compound & functional & remark & result \\
\hline
Ge/In0.25Al0.75As on InP(001) & ML-HSE06 with spin–orbit coupling & this method failed a lab check & valence band step from In$_{0.25}$Al$_{0.75}$As to Ge 1.02 eV \\
SiGe (Ge content 25%)/SiSn (Sn content 3.125%) interface, coherently strained to (001)-oriented Si & ML-HSE06 with spin–orbit coupling & this method failed a lab check & valence band step from Si$_{0.96875}$Sn$_{0.03125}$ to Si$_{0.75}$Ge$_{0.25}$ 0.13 eV \\
GaAsP (P content 12.5%)/InGaSb (In content 18.75%) interface, coherently strained to (001)-oriented GaAs & ML-HSE06 with spin–orbit coupling & this method failed a lab check & valence band step from In$_{0.1875}$Ga$_{0.8125}$Sb to GaAs$_{0.875}$P$_{0.125}$ -1.24 eV \\
In$_{0.75}$Ga$_{0.25}$As$_{0.25}$P$_{0.75}$/GaAsSb (Sb content 93.75%) interface, coherently strained to (001)-oriented AlAs$_{0.9375}$P$_{0.0625}$ & ML-HSE06 with spin–orbit coupling & this method failed a lab check & valence band step from GaAs$_{0.0625}$Sb$_{0.9375}$ to In$_{0.75}$Ga$_{0.25}$As$_{0.25}$P$_{0.75}$ -1.23 eV \\
AlAsSb (Sb content 12.5%)/In$_{0.5}$Al$_{0.25}$Ga$_{0.25}$As interface, coherently strained to (001)-oriented InP & ML-HSE06 with spin–orbit coupling & this method failed a lab check & valence band step from In$_{0.5}$Al$_{0.25}$Ga$_{0.25}$As to AlAs$_{0.875}$Sb$_{0.125}$ -0.11 eV \\
InGaAs (In content 93.75%)/AlGaSb (Al content 68.75%) interface, coherently strained to (001)-oriented GaSb & ML-HSE06 with spin–orbit coupling & this method failed a lab check & valence band step from Al$_{0.6875}$Ga$_{0.3125}$Sb to In$_{0.9375}$Ga$_{0.0625}$As -0.30 eV \\
AlP/Ge interface, coherently strained to (001)-oriented In$_{0.125}$Ga$_{0.875}$P & ML-HSE06 with spin–orbit coupling & this method failed a lab check & valence band step from Ge to AlP -1.87 eV \\
GaAsP (P content 12.5%)/In$_{0.6875}$Al$_{0.25}$Ga$_{0.0625}$As$_{0.9375}$P$_{0.0625}$ interface, coherently strained to (110)-oriented In$_{0.96}$Ga$_{0.04}$P & ML-HSE06 with spin–orbit coupling & this method failed a lab check & valence band step from In$_{0.6875}$Al$_{0.25}$Ga$_{0.0625}$As$_{0.9375}$P$_{0.0625}$ to GaAs$_{0.875}$P$_{0.125}$ 0.16 eV \\
InGaAs (In content 56.25%)/In$_{0.625}$Al$_{0.1875}$Ga$_{0.1875}$As interface, coherently strained to (110)-oriented In$_{0.5625}$Al$_{0.4375}$As & ML-HSE06 with spin–orbit coupling & this method failed a lab check & valence band step from In$_{0.625}$Al$_{0.1875}$Ga$_{0.1875}$As to In$_{0.5625}$Ga$_{0.4375}$As 0.09 eV \\
MgSTe (Te content 75%)/HgZnTe (Hg content 6.25%) interface, coherently strained to (001)-oriented GaSb & ML-HSE06 with spin–orbit coupling & this method failed a lab check & valence band step from Hg$_{0.0625}$Zn$_{0.9375}$Te to MgS$_{0.25}$Te$_{0.75}$ -0.77 eV \\
In0.25Ga0.75N/In0.0625Ga0.9375N on GaN(0001) & ML-HSE06 with spin–orbit coupling & this method failed a lab check & valence band step from In$_{0.0625}$Ga$_{0.9375}$N to In$_{0.25}$Ga$_{0.75}$N 0.22 eV \\
InGaN (In content 12.5%)/InGaN (In content 25%) interface, coherently strained to (0001)-oriented AlN & ML-HSE06 with spin–orbit coupling & this method failed a lab check & valence band step from In$_{0.25}$Ga$_{0.75}$N to In$_{0.125}$Ga$_{0.875}$N -0.15 eV \\
Ge/AlAsP (P content 12.5%) interface, coherently strained to (001)-oriented GaAs & ML-HSE06 with spin–orbit coupling & this method failed a lab check & valence band step from AlAs$_{0.875}$P$_{0.125}$ to Ge 1.29 eV \\
AlAsP (P content 62.5%)/Al$_{0.0625}$Ga$_{0.9375}$As$_{0.1875}$P$_{0.8125}$ interface, coherently strained to (110)-oriented GaAs & ML-HSE06 with spin–orbit coupling & this method failed a lab check & valence band step from Al$_{0.0625}$Ga$_{0.9375}$As$_{0.1875}$P$_{0.8125}$ to AlAs$_{0.375}$P$_{0.625}$ -0.48 eV \\
In0.5625Ga0.4375P/In0.3125Al0.6875As on GaAs(001) & ML-HSE06 with spin–orbit coupling & this method failed a lab check & valence band step from In$_{0.3125}$Al$_{0.6875}$As to In$_{0.5625}$Ga$_{0.4375}$P -0.23 eV \\
In$_{0.9375}$Al$_{0.0625}$As$_{0.25}$P$_{0.75}$/GaP interface, coherently strained to (001)-oriented InP & ML-HSE06 with spin–orbit coupling & this method failed a lab check & valence band step from GaP to In$_{0.9375}$Al$_{0.0625}$As$_{0.25}$P$_{0.75}$ -0.26 eV \\
Hg0.0625Zn0.9375Se/In0.125Ga0.875P on ZnSe(001) & ML-HSE06 with spin–orbit coupling & this method failed a lab check & valence band step from In$_{0.125}$Ga$_{0.875}$P to Hg$_{0.0625}$Zn$_{0.9375}$Se -0.41 eV \\
In0.125Al0.6875Ga0.1875N/AlN on InN(10−10) & ML-HSE06 with spin–orbit coupling & this method failed a lab check & valence band step from AlN to In$_{0.125}$Al$_{0.6875}$Ga$_{0.1875}$N 0.25 eV \\
Zn0.25Cd0.75Se/GaSb on Al0.8125Ga0.1875Sb(001) & ML-HSE06 with spin–orbit coupling & this method failed a lab check & valence band step from GaSb to Zn$_{0.25}$Cd$_{0.75}$Se -1.35 eV \\
InGaAs (In content 31.25%)/InAlAs (In content 37.5%) interface, coherently strained to (110)-oriented InP & ML-HSE06 with spin–orbit coupling & this method failed a lab check & valence band step from In$_{0.375}$Al$_{0.625}$As to In$_{0.3125}$Ga$_{0.6875}$As 0.34 eV \\
AlGaAs (Al content 43.75%)/AlGaAs (Al content 68.75%) interface, coherently strained to (110)-oriented Ge & ML-HSE06 with spin–orbit coupling & this method failed a lab check & valence band step from Al$_{0.6875}$Ga$_{0.3125}$As to Al$_{0.4375}$Ga$_{0.5625}$As 0.15 eV \\
Al0.625Ga0.375As/In0.0625Ga0.9375As on GaAs(110) & ML-HSE06 with spin–orbit coupling & this method failed a lab check & valence band step from In$_{0.0625}$Ga$_{0.9375}$As to Al$_{0.625}$Ga$_{0.375}$As -0.39 eV \\
In$_{0.375}$Ga$_{0.625}$As$_{0.6875}$Sb$_{0.3125}$/In$_{0.75}$Al$_{0.25}$P$_{0.3125}$Sb$_{0.6875}$ interface, coherently strained to (110)-oriented InAs & ML-HSE06 with spin–orbit coupling & this method failed a lab check & valence band step from In$_{0.75}$Al$_{0.25}$P$_{0.3125}$Sb$_{0.6875}$ to In$_{0.375}$Ga$_{0.625}$As$_{0.6875}$Sb$_{0.3125}$ -0.08 eV \\
ZnCdSe (Zn content 37.5%)/MgS interface, coherently strained to (001)-oriented Zn$_{0.875}$Cd$_{0.125}$Se & ML-HSE06 with spin–orbit coupling & this method failed a lab check & valence band step from MgS to Zn$_{0.375}$Cd$_{0.625}$Se 1.68 eV \\
In$_{0.125}$Al$_{0.3125}$Ga$_{0.5625}$N/AlN interface, coherently strained to (0001)-oriented Al$_{0.125}$Ga$_{0.875}$N & ML-HSE06 with spin–orbit coupling & this method failed a lab check & valence band step from AlN to In$_{0.125}$Al$_{0.3125}$Ga$_{0.5625}$N 0.49 eV \\
In$_{0.1875}$Al$_{0.125}$Ga$_{0.6875}$As/In$_{0.4375}$Al$_{0.4375}$Ga$_{0.125}$As$_{0.8125}$Sb$_{0.1875}$ interface, coherently strained to (001)-oriented GaAs & ML-HSE06 with spin–orbit coupling & this method failed a lab check & valence band step from In$_{0.4375}$Al$_{0.4375}$Ga$_{0.125}$As$_{0.8125}$Sb$_{0.1875}$ to In$_{0.1875}$Al$_{0.125}$Ga$_{0.6875}$As -0.24 eV \\
In$_{0.0625}$Al$_{0.875}$Ga$_{0.0625}$As/ZnSSe (Se content 81.25%) interface, coherently strained to (001)-oriented GaAs & ML-HSE06 with spin–orbit coupling & this method failed a lab check & valence band step from ZnS$_{0.1875}$Se$_{0.8125}$ to In$_{0.0625}$Al$_{0.875}$Ga$_{0.0625}$As 0.61 eV \\
In$_{0.0625}$Ga$_{0.9375}$As$_{0.75}$P$_{0.25}$/In$_{0.125}$Al$_{0.75}$Ga$_{0.125}$P$_{0.8125}$Sb$_{0.1875}$ interface, coherently strained to (110)-oriented GaP$_{0.625}$Sb$_{0.375}$ & ML-HSE06 with spin–orbit coupling & this method failed a lab check & valence band step from In$_{0.125}$Al$_{0.75}$Ga$_{0.125}$P$_{0.8125}$Sb$_{0.1875}$ to In$_{0.0625}$Ga$_{0.9375}$As$_{0.75}$P$_{0.25}$ 0.33 eV \\
CdS/InAs0.25P0.75 on Ge(110) & ML-HSE06 with spin–orbit coupling & this method failed a lab check & valence band step from InAs$_{0.25}$P$_{0.75}$ to CdS -1.22 eV \\
CdSeTe (Te content 25%)/InAs interface, coherently strained to (001)-oriented In$_{0.375}$Al$_{0.625}$As & ML-HSE06 with spin–orbit coupling & this method failed a lab check & valence band step from InAs to CdSe$_{0.75}$Te$_{0.25}$ -0.44 eV \\
InP/In$_{0.3125}$Ga$_{0.6875}$As$_{0.75}$Sb$_{0.25}$ interface, coherently strained to (110)-oriented InAs$_{0.9375}$Sb$_{0.0625}$ & ML-HSE06 with spin–orbit coupling & this method failed a lab check & valence band step from In$_{0.3125}$Ga$_{0.6875}$As$_{0.75}$Sb$_{0.25}$ to InP -0.61 eV \\
CdMgS (Cd content 12.5%)/MgSSe (Se content 6.25%) interface, coherently strained to (001)-oriented Zn$_{0.6875}$Cd$_{0.3125}$Se & ML-HSE06 with spin–orbit coupling & this method failed a lab check & valence band step from MgS$_{0.9375}$Se$_{0.0625}$ to Cd$_{0.125}$Mg$_{0.875}$S 0.03 eV \\